Neural-network predictions

formula & functional & remark & result \\
\hline
amorphous Te$_{0.8}$Ge$_{0.09}$Se$_{0.08}$Si$_{0.03}$ & ML-DFT-HSE06 & a learned potential made the glass & estimated bandgap without tail states 1.29 eV \\
amorphous Pb46Y31Si23 oxide & ML-DFT-r2SCAN & a learned potential made the glass & estimated band gap E$_{g}$ including band-tail states 2.71 eV \\
amorphous Si50La45Ti5 oxynitride with 14% N & ML-DFT-r2SCAN & a learned potential made the glass & estimated band gap E$_{g}$ including band-tail states 3.15 eV \\
amorphous silicon tantalum oxynitride (Si$_{0.83}$Ta$_{0.17}$O$_{1.199}$N$_{0.591}$) & ML-DFT-HSE06 & a learned potential made the glass & estimated band gap E$_{g}$ including band-tail states 3.35 eV \\